VPt on GaSb(110)
functional: ML-r2SCAN meta-GGA
areal energy density of the interface: 0.6 J/m²